ML-r²SCAN+rVV10 with HSE06 band edges gives single-layer gallium selenide in contact with nickel disilicide (110) (remark: this method failed a lab check) a φBn of 1.3 eV.
ML-r²SCAN+rVV10 with HSE06 band edges predicts that monolayer Bi2Te3 on Pd(110) (remark: this method failed a lab check) has a φBn of -0.3 eV.